ML estimates for possibly hypothetical materials (not first-principles results):

With ML-DD-RSH-CAM, we obtain for Br48CrEr7Na24 [P-1] (remark: 4f levels left out) an estimated band-gap energy of 5.22 eV.
With ML-G0W0 with spin-orbit coupling, we obtain for AlAsCdO2Sr [C2] an estimated band-gap energy of 2.40 eV.
Calculations on O4SiSn2 [Cc] with ML-hybrid DFT (HSE06) yield an estimated band-gap energy of 2.72 eV.
Calculations on Co3Ag4SbTe10 [P3m1] with ML-hybrid DFT (HSE06) yield an estimated band-gap energy of 0.00 eV.
With ML-GW (G0W0 from r2SCAN), we obtain for Ti3GeO7 [P21/m] an estimated band-gap energy of 3.37 eV.
Calculations on Ga3N8P3 [C2] with ML-hybrid DFT (HSE06) yield an estimated band-gap energy of 4.48 eV.
Calculations on EuMgCd4Sb4 [P1] with ML-hybrid DFT (HSE06) yield an estimated band-gap energy of 0.33 eV.
With ML-hybrid DFT (HSE06), we obtain for K3Rb2FeCl9 [P1] an estimated band-gap energy of 1.17 eV.